Surrogate-model predictions

Within ML-r2SCAN+rVV10, the Cmcm ZrSi(001)/R-3m PdCoO2(0001) interface is found to have a separation work of 4.89 J/m². Within ML-r2SCAN+rVV10, the Pm-3m TiRu(111)/I4/m Nb5Te4(100) interface is found to have a separation work of 2.39 J/m². P42/mnm GeO2(100) on C2/c Ta2O5(110) was studied in ML-r2SCAN+rVV10, where its separation work equals 0.44 J/m². Within ML-r2SCAN+rVV10, the I4/mmm Gd2BiO2(001)/Fm-3m CsF(100) interface (remark: this method failed a lab check: work of separation) is found to have a separation work of 0.73 J/m². Within ML-r2SCAN+rVV10, the F-43m GaSb(110)/F-43m YNiSb(110) interface is found to have a separation work of 1.88 J/m². the Fm-3m SnTe(110)/I4/mmm KAgO(101) interface was studied in ML-r2SCAN+rVV10, where its separation work equals 0.49 J/m². Within ML-r2SCAN+rVV10, R-3m KHoS2(10-11) on P63mc PbI2(0001) [4H polytype] is found to have a separation work of 0.18 J/m². Within ML-r2SCAN+rVV10, the Pbam Ti9Se2(100)/P63/mmc Ti(0001) interface is found to have a separation work of 3.98 J/m². Within ML-r2SCAN+rVV10, the P21/c Ca3WO6(010)/Cmc21 Sr2Nb2O7(010) interface is found to have a separation work of 1.21 J/m². Within ML-r2SCAN+rVV10, the Pm-3n W(110)/Im-3m Ta(110) interface is found to have a separation work of 5.16 J/m². Within ML-r2SCAN+rVV10, the HfSi2(111) (C49 structure)–Pd(001) interface (remark: this method has passed no lab check, and failed one on pairs that react) is found to have an ideal work of separation (W_sep) of 4.43 J/m². the Fm-3m PbSe(111)/I4/mmm Bi2O2Se(103) interface was studied in ML-r2SCAN+rVV10, where its separation work equals 0.39 J/m². Fm-3m Rh2P(110) on Pm-3m ZrRu(111) was studied in ML-r2SCAN+rVV10, where its separation work equals 3.98 J/m². the Fm-3m YH2(111)/R-3m Sr2NBr(10-14) interface was studied in ML-r2SCAN+rVV10 (remark: this method failed a lab check: work of separation), where its separation work equals 0.5 J/m². Within ML-r2SCAN+rVV10, the Pm-3m CoAl(100)/Pm-3m YPd3(100) interface is found to have a separation work of 5.14 J/m². the LiYF4(112) (scheelite structure)–Na(110) interface was studied in ML-r2SCAN+rVV10 (remark: this method failed a lab check: a work of adhesion's change between two substrates), where its ideal work of separation (W_sep) equals 0.4 J/m².